Estimated by a model fitted to DFT

* cubic praseodymium dihydride (111) on a cubic hafnium oxide (111) substrate: ML-r²SCAN+rVV10 (remark: this method failed a lab check: work of separation) work of separation 1.22 J/m²
* Y(0001) on SrMoO4(112) (scheelite structure): ML-r²SCAN+rVV10 (remark: this method failed a lab check: a work of adhesion's change between two substrates) work of separation 2.3 J/m²
* cubic titanium carbide (100) on a tetragonal lead tetrafluoride (001) substrate: ML-r²SCAN+rVV10 (remark: this method failed a lab check: work of separation) work of separation 1.61 J/m²
* Cmcm ZrSi2(021) on Pm-3n V3Sb(100): ML-r²SCAN+rVV10 work of separation 3.16 J/m²
* WC-type zirconium monotelluride (10-11) on a cubic rubidium selenide (111) substrate: ML-r²SCAN+rVV10 (remark: this method failed a lab check: work of separation) work of separation 0.72 J/m²
* rhombohedral RbTbSe2 (11-20) on a 4H-CdBr2 (0001) [4H polytype] substrate: ML-r²SCAN+rVV10 work of separation 0.29 J/m²
* Fd-3m YRh2(110) on I4/m Zr5Te4(110): ML-r²SCAN+rVV10 work of separation 2.2 J/m²
* film of iridium (111) on molybdenum mononitride (0001) (δ-MoN type): ML-r²SCAN+rVV10 (remark: this method has passed no lab check, and failed one on pairs that react) work of separation 3.25 J/m²
* hexagonal hafnium diboride (11-20) on an orthorhombic palladium monogermanide (111) substrate: ML-r²SCAN+rVV10 work of separation 3.33 J/m²
* R-3m CuInO2(01-12) on Fm-3m Mg2Si(110): ML-r²SCAN+rVV10 work of separation 1.43 J/m²
* body-centered cubic tungsten (110) on a cubic indium arsenide (100) substrate: ML-r²SCAN+rVV10 (remark: this method failed a lab check: work of separation) work of separation 2.82 J/m²
* hexagonal lanthanum (0001) on a FeSi-type PdGa (110) substrate: ML-r²SCAN+rVV10 work of separation 2.93 J/m²
* P4/mmm TaRu(101) on Pnma Cr3C2(101): ML-r²SCAN+rVV10 work of separation 4.86 J/m²
* F-43m BN(100) on Pm-3m K3AuO(100): ML-r²SCAN+rVV10 work of separation 1.42 J/m²
* orthorhombic Zr3AlN (010) on an orthorhombic Pd3S (001) substrate: ML-r²SCAN+rVV10 work of separation 4.38 J/m²
* hexagonal ruthenium (10-10) on a cubic hafnium dodecaboride (100) substrate: ML-r²SCAN+rVV10 work of separation 5.05 J/m²